Formula, Symmetry, Case, Method, Remark, Result
Al2P3O10Cl, "Pc, No. 7", -, ML-r²SCAN, -, shear modulus 41 GPa
In0.25Al0.3125Ga0.4375As0.6875Sb0.3125/Al0.625Ga0.375As0.6875Sb0.3125 heterojunction grown on In0.125Al0.875Sb(001), -, -, ML-HSE06 + spin-orbit coupling, this method failed a lab check, electron barrier from the first layer into the second 0.3 eV
Zr2In8Co6Ni3Pd, "R-3m, No. 166", -, ML-r²SCAN, -, plasma frequency 2.4 eV
Pa3Ga7P4, "C2/m, No. 12", (112) surface, an ML model of the study of adsorption in HSE06+D4 (starting from r2SCAN's structures), -, adsorption energy of S by HSE06+D4 -2.0 eV